Machine-learning estimates, not calculations

Q: What does ML-estimated r2SCAN+rVV10 give for tetragonal Nb3B2(110) covered by cubic RuAl(100)?
A: The work of separation per unit area is 5.97 J m-2.

Task: estimate the ML-estimated r2SCAN+rVV10 result for Pd(001) on ZnF2(110) (rutile structure) (remark: this method failed a lab check: a work of adhesion's change between two substrates).
Answer: interface separation energy 0.75 J m-2